ML-r²SCAN + spin-orbit coupling gives Zn(BrO3)2 (R-3m) a r2SCAN gap with the coupling of 4.30 eV.
ML-r²SCAN+U shifted to the HSE06 gap predicts that orthorhombic CoCr3Li3Ba6F27 (No. 19) has a birefringence at long wavelengths of 0.0083.
ML-DFT-r2SCAN predicts that Ba2Mg4Sn3Pd (P-4m2) has a colour CIELAB (L*) of 73.7.
ML-DFT-r2SCAN predicts that monoclinic Cd2Cs6O5 (No. 8) has an isochoric specific heat at 298 K of 0.275 J/(g K).